Surrogate-model predictions

{"compound": "zinc-blende SiC", "system": "Be on the Si sublattice and B substituting for C on neighbouring sites", "method": "estimated HSE06", "reaction energy gain for B_C(-1) + Be_Si(-1) → B_C–Be_Si(-2) [eV]": 0.21}